Estimates, from a fitted model

# ML-estimated energy gap [eV]; ML-estimated atomic volume [Å³/atom]; ML-estimated highest phonon frequency [cm⁻¹]; ML-estimated incompressibility [GPa]
Gd0.66Sc1.34Se3: 1.1 23.8 269 68
BaNiGeSe4: 1.3 26.1 309 34.1
RbPS6: 2.9 25.8 648 13.5
In0.68Ga0.32NO0.052 (space group P6_3mc): 1.6 13.88 689 146
Nd(ScSe2)3: 1.1 23.7 278 71
InAl(CuTe2)2: 1.4 28.2 311 47.8
Ga4GeS7: 3.2 22.0 418 39.5
FeSnHg2Se5: 0.9 26.1 250 35.6
Mg0.38Mn0.62SiN2 (space group Pna21): 3.7 10.76 967 182
Pb0.95Ba0.05O: 2.4 19.83 449 27.0
Hg0.86Zn0.14Te: 0.14 32.8 172 44.2
Mg3WN4: 3.5 12.80 915 121
Ho4Te3O4: 1.4 19.95 503 83
RuBa2La0.04Y0.96Cu2O8: 1.0 13.15 658 116
NiFeSe2 (space group P-3m1): 0.35 16.74 265 65
F4S5: 3.1 19.44 687 8.5